Formula & Symmetry & Functional & Result \\
\hline
monoclinic SrMo$_{3}$Si$_{14}$P$_{2}$ & P2$_{1}$/m, No. 11 & ML-r2SCAN+U and HSE06 & total infrared absorption intensity 5818 km/mol \\
tetragonal Cd$_{4}$Ag$_{3}$Ti & P4/mmm, No. 123 & ML-r2SCAN & product of resistivity and electron mean free path along the least favourable axis 27 ×10⁻¹⁶ Ω m² \\
rhombohedral ZrTiPSe & R3m, No. 160 & ML-r2SCAN & reflectance at 633 nm 45 % \\
RbHoS2 & R-3m & ML-r2SCAN+rVV10 & energy separation between the two lowest conduction bands 2.4 eV \\
Ag5Mo4Au & P4/mmm & ML-r2SCAN & density of states at the Fermi energy 0.44 per eV per atom \\
rhombohedral PuScRb$_{2}$S$_{4}$ & R$\bar{3}$m, No. 166 & ML-r2SCAN & bulk modulus B 46 GPa \\
orthorhombic FeCsSe$_{2}$ & Immm, No. 71 & ML-r2SCAN+rVV10 shifted to the HSE06 gap & long-wavelength refractive-index anisotropy 0.3 \\
tetragonal ZnAuPtNb & P4mm, No. 99 & ML-r2SCAN & imaginary part of the dielectric constant due to interband transitions at 1.5 eV 26 \\